- tetragonal Ti₄Rh₅Cu (P4/mmm), neutral vacant copper site (VCu), Cu-rich regime: ML-r2SCAN meta-GGA defect formation energy 0.63 eV
- KTl3Zn2Ga4O10 (P-1): ML-r2SCAN meta-GGA predicted band gap 2.75 eV
- amorphous W57Al19Fe10Cu14: ML-r2SCAN meta-GGA (remark: a learned potential made the glass; the modulus is about 15% above a fully relaxed glass's) Young's modulus 178 GPa
- amorphous W59Pd41: ML-r2SCAN meta-GGA (remark: a learned potential made the glass; the modulus is about 15% above a fully relaxed glass's) Young's modulus 160 GPa
- lithium niobate-structured LiTaO₃(101̄0)–Pt₃Sn(111) interface: ML-r²SCAN+rVV10 with HSE06 band edges electron barrier 1.96 eV
- monoclinic Sc₄SbPTe₂ (P2/m): ML-r2SCAN meta-GGA energy of formation -1.39 eV per atom
- a-SiMgOxNy (Si:Mg = 62:38, O:N = 68:32): ML-HSE06 hybrid DFT (remark: a learned potential made the glass) predicted gap with tail states 4.29 eV
- orthorhombic Rb₂BaPuO₅ (Immm): ML-r2SCAN meta-GGA predicted band gap 0.94 eV
- hexagonal Pd₅Mg (P6̄2m): ML-r2SCAN meta-GGA plasma frequency 4.45 eV
- a-Ga₀.₄₅Sb₀.₁₃Te₀.₂₈S₀.₁₄: ML-HSE06 hybrid DFT (remark: a learned potential made the glass) predicted gap without tail states 1.79 eV
- KF(100) (Fm3̄m) on NdSe(100) (Fm3̄m): ML-r²SCAN+rVV10 (remark: this method failed a lab check) work of separation 0.50 J/m²
- orthorhombic YNbN₂ (Pnma), (011) face: ML-r2SCAN meta-GGA work function 2.29 eV
- tetragonal strontium tantalum oxynitride (I4/mcm): ML-r2SCAN meta-GGA mean electron mass 0.39 electron masses
- Pnma YF3(101) on R-3 La4Ti3O12(0001): ML-r²SCAN+rVV10 with HSE06 band edges valence offset (film less substrate) -3.47 eV
- a-Nb₀.₃₅P₀.₃Te₀.₃₅: ML-r²SCAN+rVV10 (remark: a learned potential made the glass) Young's modulus 51.8 GPa
- trigonal MgCrSO₆ (P3̄1c): ML-r2SCAN meta-GGA plasma frequency 0.97 eV
- Lu₂Zr₂O₇/GaN interface: ML-r²SCAN with hybrid band edges (remark: a learned potential made the glass; this method failed a lab check) electron barrier 1.51 eV
- Nb(110) on GeO2(100) (rutile structure): ML-r²SCAN+rVV10 (remark: this method failed a lab check) work of separation 3.78 J/m²
- a-C-H-N-Si (20 at.% H, 18 at.% N and 18 at.% Si, balance C, ρ = 2.449 g/cm³): ML-r²SCAN+rVV10 (remark: a learned potential made the glass) Young's modulus 195 GPa
- CdAl4Sb4Se (R3m), at 300 K: ML-r²SCAN+rVV10 isotopically pure lattice thermal conductivity 12.4 W/(m K)
- triclinic Hf₇SiO₁₆ (P1), sodium interstitial (Naᵢ): an ML model of the study of a defect (r²SCAN, against HSE06's band edges) (remark: further charges may be stable) defect's formation energy in mid-gap, under the growth that favours it 1.52 eV
- hexagonal Ge₂N₃H (P6₃/m), (112̄0) face: ML-r2SCAN meta-GGA ionization potential 5.87 eV
- rutile-structured SnO₂(101)–Ni(111) interface: ML-r²SCAN+rVV10 with HSE06 band edges electron barrier 0.05 eV
- tetragonal YRh₂P₂ (P4/nmm), (001) face: ML-r2SCAN meta-GGA surface energy 1.36 J/m²